{"formula": "Ni₂LaSb", "sg": "Cmcm, No. 63", "xc": "ML-r²SCAN", "single-crystal elastic constant C44 [GPa]": 31.7}
{"formula": "Sb2CoMnO5", "sg": "Cmc21", "xc": "ML-HSE", "predicted minimum vertical gap between the valence and conduction bands [eV]": 2.56}
{"formula": "Ga₂MnMgO₆", "sg": "R3, No. 146", "xc": "ML-r²SCAN+U", "E(next same-spin CB) − E(lowest CB) [eV]": 0.08}
{"formula": "melt-quenched amorphous SiBaBOxNy (Si:Ba:B = 64:25:11, O:N = 84:16)", "xc": "ML-r²SCAN+rVV10", "remark": "a learned potential made the glass", "mean cationic coordination number ⟨CN⟩": 4.75}
{"formula": "V₂Ta₂CN", "sg": "Cm, No. 8", "xc": "ML-r²SCAN", "Young modulus [GPa]": 370}
{"formula": "NiP₂S₆", "sg": "C2/c, No. 15", "xc": "ML-r²SCAN+U", "Poisson's ratio σ": 0.242}
{"formula": "ordered GeSe₀.₅S₀.₅", "sg": "Pnma, No. 62", "case": "N-for-Se substitution, under the most favorable growth conditions for the defect", "xc": "ML-r²SCAN+rVV10 with HSE06 band edges", "remark": "further charges may be stable", "defect formation energy at the valence band maximum (q = -1) [eV]": 2.59}
{"formula": "BiAl₂S₄", "sg": "P4/nnc, No. 126", "xc": "ML-r²SCAN", "Poisson's ratio σ": 0.167}
{"formula": "Sr₂SiSe₄", "sg": "Ama2, No. 40", "xc": "ML-r²SCAN+rVV10 shifted to the HSE06 gap", "Abbe coefficient": 15.7}
{"formula": "Ga₈W₃", "sg": "Pbam, No. 55", "xc": "ML-r²SCAN+U", "electronic density of states N(E_F) with SO coupling [per eV per atom]": 0.122}
{"formula": "SnCu₂GaCdS₆", "sg": "I4̄2m, No. 121", "xc": "ML-r²SCAN+rVV10", "Debye temperature Θ_D based on the mean phonon frequency ⟨ω⟩ [K]": 382}
{"formula": "Be₄GeS₆", "sg": "Cc, No. 9", "xc": "ML-r²SCAN with spin–orbit coupling", "conduction band spin-splitting energy [meV]": 0.0}